Estimates, from a fitted model

For each compound: ML-estimated refractive index n; ML-estimated Debye θ [K]; ML-estimated band gap energy [electron-volts]
K2AgTiF6: 1.5 260 3.06
Ge3F10: 1.4 230 6.39
KAlSe2S6: 2.2 200 2.44
SnIBr: 2.7 120 2.87
Tl2ZnSe2O14H12: 1.6 230 4.29
Na6ZnS4O16: 1.5 400 6.52
BaV2ZnO7: 2.0 330 2.78
Cu2Mg2Cr3O12: 2.1 430 1.63
O0.99Se0.01: 1.5 200 3.48
H2Se: 1.8 170 4.24
Cd2Ge3O8: 1.9 420 3.70
SrLi2S2O8: 1.6 410 8.08
BaHfSe3: 3.2 210 1.36
MgGeP2: 3.0 400 2.08
Ca2Tl2O12S3: 1.7 290 5.37
AlSe: 2.7 240 2.32
Sr4Fe3ClO8: 2.1 390 2.07
K3FeGe3I2O16: 1.7 330 2.74
KInGe2O6: 1.7 400 4.21
Ag2CoH12S2O14: 1.6 300 3.66
MgB2O4 [Pnma]: 1.6 920 8.91
KNi2H3S2O10: 1.6 460 4.55
KAlTiO4: 1.7 420 5.08
CaO3Sb [Pnma]: 2.1 470 2.93